At the ML-DFT (r2SCAN) level, tetragonal Sn<sub>2</sub>ZnAuMg (I-4m2, no. 119) shows a mass density of 7.8 g/cm^3.